Machine-learning estimates, not calculations

With ML-predicted r2SCAN+rVV10, we obtain for P63/mmc Ru(0001) on R-3m CdCN2(11-20) (remark: this method failed a lab check: work of separation) a work of separation W_sep of 1.63 J/m².

Calculations on SrO(100) covered by AlAs(100) with ML-predicted r2SCAN+rVV10 yield a work of separation W_sep of 1.22 J/m².

With ML-predicted r2SCAN+rVV10, we obtain for Ta2B(001) covered by TiAl3(001) a work of separation W_sep of 4.68 J/m².

Calculations on LaCuOS(001) covered by Zn(0001) with ML-predicted r2SCAN+rVV10 (remark: this method failed a lab check: work of separation) yield a work of separation W_sep of 1.43 J/m².

With ML-predicted r2SCAN+rVV10, we obtain for Pnma Ni2Si(100) on P63/mmc Ti2GaN(0001) a work of separation W_sep of 4.88 J/m².

With ML-predicted r2SCAN+rVV10, we obtain for Sn(100) on TiO2(100) (rutile structure) (remark: this method failed a lab check: a work of adhesion's change between two substrates) a work of separation W_sep of 0.48 J/m².

Calculations on P4/nmm CaHBr(001) on F-43m InP(100) with ML-predicted r2SCAN+rVV10 yield a work of separation W_sep of 0.19 J/m².

Calculations on Fm-3m CoSi2(111) on Im-3m Li(110) with ML-predicted r2SCAN+rVV10 yield a work of separation W_sep of 2.34 J/m².